Output of a DFT surrogate for possibly hypothetical materials (not calculations):

Crystal & Space group & Case & Theory & Result \\
\hline
CaC$_{2}$O$_{4}$N$_{4}$H$_{6}$ & P2$_{1}$/c, No. 14 & (10$\bar{1}$) slab & ML-r²SCAN+rVV10 & ionization potential (IP) 6.39 eV \\
a-Si$_{0.93}$La$_{0.07}$O$_{1.429}$N$_{0.357}$ & - & - & an ML model of a learned potential & density ρ 2.74 g/cm³ \\
Ba$_{3}$Cu$_{2}$O$_{5}$ & Cmcm, No. 63 & - & ML-HSE06 hybrid DFT & effective mass (holes) 1.23 mₑ \\
Sr$_{2}$MgCu$_{2}$ & P4/mbm, No. 127 & (201) slab & ML-r2SCAN meta-GGA & vacuum work function 2.81 eV \\